{"compound": "BiCr3Ga4O12", "space_group": "R32", "system": "at 300 K", "method": "ML-r2SCAN+U", "isotopically pure lattice thermal conductivity [W/(m K)]": 7.3}
{"compound": "CsK7Ni4F16", "space_group": "Cmm2", "system": "at 300 K", "method": "ML-r2SCAN+U", "isotopically pure lattice thermal conductivity [W/(m K)]": 1.17}
{"compound": "Y2MgNa2Te5", "space_group": "P3m1", "system": "temperature: 300", "method": "ML-r2SCAN+rVV10", "mean lattice thermal conductivity with one isotope of each element at 300 K by the Boltzmann equation in r2SCAN [W/(m K)]": 1.62}
{"compound": "Fe2Ba2GeO7", "space_group": "Cc", "system": "at 300 K", "method": "ML-r2SCAN+U", "isotopically pure lattice thermal conductivity [W/(m K)]": 2.33}
{"compound": "PbTm2Se4", "space_group": "I-42d", "system": "temperature: 300", "method": "ML-DFT-r2SCAN", "mean lattice thermal conductivity with one isotope of each element at 300 K by the Boltzmann equation in r2SCAN [W/(m K)]": 0.70}
{"compound": "Al2BaP2", "space_group": "P2_1/c", "system": "at 300 K", "method": "ML-DFT-r2SCAN", "isotopically pure lattice thermal conductivity [W/(m K)]": 3.3}
{"compound": "Co2Mn4As6O21", "space_group": "P2_1/c", "method": "ML-DFT-r2SCAN", "mean lattice thermal conductivity with one isotope of each element at 300 K by the Boltzmann equation in r2SCAN [W/(m K)]": 1.86}
{"compound": "BiK2Cs5O17", "space_group": "P-1", "system": "temperature: 300", "method": "ML-DFT-r2SCAN", "mean lattice thermal conductivity with one isotope of each element at 300 K by the Boltzmann equation in r2SCAN [W/(m K)]": 0.51}